Approximate values: calculated results with some random noise added.

Modelling As migration by the vacancy mechanism in NiSi (Pnma, orthorhombic, on Si's site, paired with a vacancy of Si) with approximate DFT-r2SCAN, one finds that the highest transition state energy for dopant hopping is about 1.04 eV.
The approximate r2SCAN+rVV10 with HSE06 band edges prediction for the valence-band edge of CdI2 above that of MoSeTe of MoSeTe on CdI2 (remark: this method failed a lab check: barrier for holes) is -1.31 eV.
For reference, the approximate DFT-r2SCAN (+1/-2) thermodynamic transition level above the valence band edge for Si on Ga's site next to a vacancy of Ga in β-Ga2O3 (C2/m) (remark: the host may rearrange around Si_Ga–v_Ga(+1); Si_Ga–v_Ga can rearrange into a lower defect) is 0.9 eV.
The approximate HSE06 (VASP, unrelaxed, k points: 2) result for the ΔSBH for electrons of P for Si in plane 5 (site 1, with 4 Si as neighbours) at a contact of amorphous Ti0.33Si0.67 on Si, sample 1 is -1.09 eV.
Estimated ΔSBH for electrons for In for Si in plane 2 (site 1, with 4 Si as neighbours) at a contact of amorphous Ti0.50Si0.50 on Si, sample 4 (approximate r2SCAN (VASP, relaxed, spin orbit: False)): about 0.24 eV.
The approximate DFT-r2SCAN prediction for the work of adhesion Wad for rigid separation of Co3W on top of amorphous HfO2 (remark: a learned potential made the glass) is about 2.0 J/m².
Going by approximate DFT-r2SCAN, the highest transition state energy for dopant hopping for Sn migration by the vacancy mechanism in SiC (P63mc, 4H, on Si's site, paired with a vacancy of Si, charge -2, unpaired electrons: 2) should be about 2.0 eV.
Approximate DFT-r2SCAN segregation energy at the most favourable site for N in the Ti matrix (T = 800 K): about -0.25 eV.
When Bi on a lattice site next to Sn on a lattice site in Ge is treated with approximate DFT-HSE06, the pair binding energy (isolated defects minus complex) for neutral pair from neutral constituents is about 0.05 eV.
Checked the approximate r2SCAN+rVV10 work of separation per unit area for a ScAl3(111)/trigonal La2O3(0001) junction (remark: this method failed a lab check: work of separation) and got about 1.10 J/m².
Within approximate DFT-HSE06, the pair binding energy (isolated defects minus complex) for Fermi level at the valence band maximum for Sn on Si's site next to interstitial Cu in alpha-quartz SiO2 (P3221) comes to 0.77 eV.
For a Ca2Si(011)/ZnTe(110) junction, the valence-band edge of Ca2Si above that of ZnTe at the approximate r2SCAN+rVV10 with HSE06 band edges level of theory is about 0.5 eV.
Here the (+2/+1) thermodynamic transition level above the valence band edge for a N dopant on an O site next to a Sr dopant on a Hf site in ordered Hf0.5Zr0.5O2 (No. 7, ordered alloy) is given by approximate DFT-r2SCAN as about 0.2 eV.
The approximate DFT-r2SCAN functional places the (+1/0) thermodynamic transition level above the valence band edge for a Fe dopant on a Ga site next to the Be interstitial in GaN at about 2.52 eV.
Here the segregation energy from bulk GaAs for interfacial Mn occupying Ga or In lattice sites in the In0.25Ga0.75As/GaAs(001) heterostructure (sheet concentration of 1.56×10¹⁴ atoms/cm²) is given by approximate DFT-r2SCAN as about -0.24 eV.
At the approximate DFT-HSE06 level, the energy for Ge-site substitution in the Si0.25Ge0.75 interior with respect to the main interfacial site for As in place of Ge or Si at the interface of Ge on Si0.25Ge0.75(001) (1.59×10¹⁴ per cm²) (remark: the alloy is an ordered stand-in) is -0.03 eV.
